Estimates for ideal, clean interfaces

At the surrogate r2SCAN+rVV10 level, cubic titanium nitride (100) grown on cubic germanium telluride (110) (remark: this method failed a lab check: work of separation) shows a work of separation of 0.9 J/m².
At the surrogate r2SCAN+rVV10 level, orthorhombic beryllium aluminate (100) grown on tetragonal silver aluminum selenide (110) shows a work of separation of 2 J/m².
At the surrogate r2SCAN+rVV10 level, cubic LiTl(100) grown on hexagonal zirconium(10-11) shows a work of separation of 2.2 J/m².
At the surrogate r2SCAN+rVV10 level, cubic iron(II,III) oxide (100) grown on cubic cadmium selenide (110) (remark: this method failed a lab check: work of separation) shows a work of separation of 0.7 J/m².